Machine-learning estimates, not calculations

| compound | method | remark | work of separation [J/m²] |
|---|---|---|---|
| Pm-3m ScRh3(110) on P6/mmm SrAg5(10-10) | ML-estimated r2SCAN+rVV10 | - | 2.59 |
| RuB<sub>2</sub> (100) on top of TiO<sub>2</sub> (100) [P4<sub>2</sub>/mnm] | ML-estimated r2SCAN+rVV10 | this method failed a lab check: work of separation | 1.39 |
| LaZn (100) on top of Co<sub>2</sub>B (211) | ML-estimated r2SCAN+rVV10 | - | 3.59 |
| Mo (110)–SrMoO<sub>3</sub> (110) interface | ML-estimated r2SCAN+rVV10 | this method has passed no lab check, and failed one on pairs that react | 2.9 |